Neural-network predictions for materials that may not exist (not calculations)

| Compound | Symmetry | Functional | Remark | Estimated band gap [eV] |
|---|---|---|---|---|
| triclinic Ge₉H₁₂BrV₃O₄ | P1̄ | ML-r2SCAN+rVV10 | - | 0.42 |
| tetragonal CaHo₂ZrN₄ | I4/mmm | ML-DFT-r2SCAN | 4f levels left out | 0.37 |